Machine-learning estimates, not calculations

HfZrO4 (space group Pc), nearest-neighbor pair of a S atom occupying an O site and an Ag_Hf substitution, an ordered alloy; estimated HSE06 (remark: shallow levels aren't counted); transition level above valence band (+1/-1) 2.36 eV
4H-SiC, extra, interstitial cobalt atom beside magnesium replacing a silicon atom; ML-estimated HSE06 (remark: shallow levels aren't counted); ε(+1/0) referenced to the valence band edge 0.36 eV
α-quartz SiO2, O_i defect directly beside B substituting for Si; ML-predicted HSE06 (remark: shallow levels aren't counted); ε(+1/0) − E_V 1.23 eV
beta-Ga2O3 (space group C2/m), Li on Ga's site next to Na on Ga's site; ML-predicted HSE06 (remark: shallow levels aren't counted); transition level above valence band (+1/0) 0.88 eV
silicon, complex of an extra, interstitial Co atom and an extra, interstitial H atom; estimated HSE06 (remark: shallow levels aren't counted); ε(+2/0) − E_V 0.06 eV
2H-WSe2, Re at a site normally held by W with a single Ca atom replacing W as its nearest neighbour; estimated HSE06 (remark: shallow levels aren't counted); thermodynamic -1/-2 level above the valence band 1.01 eV
wurtzite AlN, nearest-neighbor pair of a Co atom at an interstitial site and an O_N substitution; estimated HSE06 (remark: shallow levels aren't counted); -1/-2 ionization level above the VBM 5.55 eV
bixbyite Sc2O3, Hf in place of one Sc atom next to N substituting for O; ML-estimated HSE06 (remark: shallow levels aren't counted); +5/+3 ionization level above the VBM 1.01 eV
θ-Al2O3, first-neighbour pair formed by the Mn interstitial and a single Cu interstitial; ML-HSE06 (remark: shallow levels aren't counted); +5/+4 ionization level above the VBM 0.42 eV
rock-salt MgO, Ga on the Mg sublattice immediately neighbouring As on the Mg sublattice; ML-estimated HSE06 (remark: shallow levels aren't counted); position of the +2/0 level above the VBM 4.41 eV
zinc-blende CdTe (space group F-43m), P on Cd's site next to Re on Cd's site; surrogate HSE06 (remark: shallow levels aren't counted); transition level above valence band (+1/0) 1.03 eV
wurtzite GaN, Al on Ga's site next to interstitial Cl; estimated HSE06 (remark: shallow levels aren't counted); transition level above valence band (+1/0) 2.37 eV
monoclinic HfO2, Na in place of one Hf atom paired with an extra, interstitial N atom; ML-HSE06 (remark: shallow levels aren't counted); thermodynamic -2/-4 level above the valence band 3.6 eV
rutile TiO2 (space group P42/mnm), Be at a site normally held by Ti and Al at a site normally held by Ti side by side; ML-predicted HSE06 (remark: shallow levels aren't counted); transition level above valence band (+1/-1) 0.5 eV
rhombohedral LaAlO3, complex of one C atom in place of a host O atom and the In_Al substitutional defect at nearest-neighbour separation; ML-predicted HSE06 (remark: shallow levels aren't counted); transition level above valence band (0/-1) 2.94 eV
zinc-blende GaP, complex of a V_P vacancy and a Be_i interstitial; ML-HSE06 (remark: shallow levels aren't counted); transition level above valence band (+1/-1) 1.32 eV
rutile GeO2, P_Ge-Se_O complex; estimated HSE06 (remark: shallow levels aren't counted); location of ε(+2/+1) above the valence band edge 0.53 eV
hafnon, HfSiO4, Cd on Si's site next to Sr on Si's site; ML-predicted HSE06 (remark: shallow levels aren't counted); +2/+1 thermodynamic level (from VBM) 0.61 eV
beta-Si3N4, N_Si-Cr_i complex; ML-HSE06 (remark: shallow levels aren't counted); transition level above valence band (+2/+1) 0.96 eV
monoclinic ZrO2 (space group P21/c), Cu_i-O_i complex; ML-estimated HSE06 (remark: shallow levels aren't counted); ε(+3/+2) referenced to the valence band edge 0.68 eV
fluorite CaF2, nearest-neighbor pair of a V_Ca vacancy and a S atom occupying a F site; ML-predicted HSE06 (remark: shallow levels aren't counted); thermodynamic +4/+3 level above the valence band 0.74 eV
zinc-blende GaAs, complex of a Hf_Ga substitution and Ti on the Ga site; surrogate HSE06 (remark: shallow levels aren't counted); transition level above valence band (+2/+1) 0.39 eV
bixbyite In2O3 (space group Ia-3), 1NN complex of the Cu_i defect with an interstitial Mn atom; ML-predicted HSE06 (remark: shallow levels aren't counted); transition level above valence band (+1/0) 2.58 eV
2H-WS2 (space group P63/mmc), first-neighbour pair formed by a single C interstitial and the Li-on-W substitution; ML-HSE06 (remark: shallow levels aren't counted); transition level above valence band (0/-1) 0.44 eV